Formula	Method	Remark	Density [g/cm³]
Ni–Nb–Si metallic glass (72 at.% Ni, 20 at.% Nb and 8 at.% Si)	ML-r2SCAN	a learned potential made the glass	8.7
a-Ag–Si–Sb–Te (3 at.% Ag, 20 at.% Si, 23 at.% Sb and 54 at.% Te)	ML-r2SCAN+rVV10	a learned potential made the glass	5.2
Ga–In–Ge metallic glass (63 at.% Ga, 13 at.% In and 24 at.% Ge)	ML-r2SCAN+rVV10	a learned potential made the glass	5.9
amorphous Sn60Si40 oxide	ML-r2SCAN+rVV10	a learned potential made the glass	4.7
In–Fe–Ge metallic glass (38 at.% In, 30 at.% Fe and 32 at.% Ge)	ML-r2SCAN+rVV10	a learned potential made the glass	7.1
amorphous Zn55Hf21Al14W10 oxide	ML-r2SCAN+rVV10	a learned potential made the glass	6.5
a-Mg0.54Sn0.37Ge0.09Ox	ML-r2SCAN+rVV10	a learned potential made the glass	4.9
a-Si0.59La0.36Zn0.05Ox	ML-r2SCAN+rVV10	a learned potential made the glass	4.2
amorphous Si70Te30 oxynitride with 12% N	ML-r2SCAN+rVV10	a learned potential made the glass	3.4
a-Zr-Mg-Al-O-N (cation ratio Zr:Mg:Al = 74:21:5, N/(N+O) = 0.48)	ML-r2SCAN+rVV10	a learned potential made the glass	5.0
Co–Zr–B metallic glass (54 at.% Co, 28 at.% Zr and 18 at.% B)	ML-r2SCAN	a learned potential made the glass	7.6
a-CaTiOx (Ca:Ti = 83:17)	ML-r2SCAN+rVV10	a learned potential made the glass	3.1
Fe–Co–B metallic glass (61 at.% Fe, 21 at.% Co and 18 at.% B)	ML-r2SCAN	a learned potential made the glass	7.6
a-Ge–As–Te–S (7 at.% Ge, 24 at.% As, 24 at.% Te and 45 at.% S)	ML-r2SCAN+rVV10	a learned potential made the glass	3.9
a-Hf-Al-O-N (cation ratio Hf:Al = 84:16, N/(N+O) = 0.34)	ML-r2SCAN+rVV10	a learned potential made the glass	9.2
amorphous In67Zn23Sn10 oxide	ML-r2SCAN+rVV10	a learned potential made the glass	6.7
amorphous Ti53B34P13 oxide	ML-r2SCAN+rVV10	a learned potential made the glass	3.0
a-Si0.38Ti0.3Al0.19Mg0.13Ox	ML-r2SCAN+rVV10	a learned potential made the glass	3.0
a-Ge–As–Sb–Te (6 at.% Ge, 62 at.% As, 17 at.% Sb and 15 at.% Te)	ML-r2SCAN+rVV10	a learned potential made the glass	5.4
amorphous Hf63Zr23Al10Sc4 oxide	ML-r2SCAN+rVV10	a learned potential made the glass	7.9
a-Sn0.74Zr0.23Zn0.03Ox	ML-r2SCAN+rVV10	a learned potential made the glass	6.3
a-Si-Zr-O-N (cation ratio Si:Zr = 85:15, N/(N+O) = 0.18)	ML-r2SCAN+rVV10	a learned potential made the glass	2.8
Fe–Co–Pd metallic glass (47 at.% Fe, 29 at.% Co and 24 at.% Pd)	ML-r2SCAN	a learned potential made the glass	8.9
a-Ga–Ge–P–Te (13 at.% Ga, 47 at.% Ge, 10 at.% P and 30 at.% Te)	ML-r2SCAN+rVV10	a learned potential made the glass	5.2